Learned estimates of DFT results for materials that may not exist:

[ML-r2SCAN+rVV10] R-3m Bi2GeTe4(0001) on Fm-3m CaF2(111), fit 2 (remark: this method failed a lab check): ideal work of separation = 0.21 J m⁻²